# Output of a DFT surrogate for real and hypothetical materials

- Mg3Ge5B2N10 (P21/c): ML-r2SCAN r2SCAN electronic dielectric constant 4.8
- rhombohedral KAlW2O8 (R-3m), fluorine atom occupying an oxygen lattice site: ML-r2SCAN with HSE06 band edges (remark: further charges may be stable) ε(-/0) − E_v 5.5 eV
- PtSr on an a-Al2O3 substrate, with 2 O/nm² at the interface: ML-r2SCAN (remark: a learned potential made the glass) work per unit area to separate the interface without relaxation 2.2 J/m²
- bilayer TiAgP2S6: ML-r2SCAN+rVV10 (remark: this method failed a lab check) interlayer separation energy 0.25 J/m²
- tetragonal Ba4P2S (I-42d), (100) surface plane: ML-r2SCAN specific surface energy 0.6 J/m²
- hexagonal K3Zr2I9 (P6_3/mmc): ML-r2SCAN+rVV10 effective hole mass 2.0 m0
- Pt (Fm-3m), dilute Zr solute: ML-r2SCAN E_sol relative to the pure solute element -4.4 eV
- Hg0.1875Mg0.8125S/GaAs0.6875P0.3125 on InP(001): ML-HSE06+SOC (remark: this method failed a lab check) E_c(second layer) - E_c(first layer) -0.1 eV
- silicon aluminum titanium oxide glass (Si0.4Al0.39Ti0.21O1.805): ML-r2SCAN+rVV10 (remark: a learned potential made the glass) elastic modulus 92 GPa
- AuLu on an a-Al2O3 substrate: ML-r2SCAN (remark: a learned potential made the glass) work per unit area to separate the interface without relaxation 2.6 J/m²
- bcc Co, single gold impurity atom: ML-r2SCAN E_sol relative to the pure solute element 1.3 eV
- monoclinic SrSm2Hf2RuSe2O8 (P2_1/c): ML-r2SCAN effective mass of electrons 3 m0
- Mn2Pt8As (C2/m): ML-r2SCAN ΔH_f -0.4 eV per atom
- Y2O3(110) (bixbyite type)/W(110) interface: ML-r2SCAN+rVV10 with HSE06 band edges Φ_Bn 1.8 eV
- NaTaO3/NaSbO3 on AgTaO3(001): an ML model of a dielectric-dependent hybrid+SOC (remark: this method failed a lab check) E_v(first layer) - E_v(second layer) 0.4 eV
- rhombohedral RbCs3Cl6 (R3): ML-HSE06 predicted E_gap 4.2 eV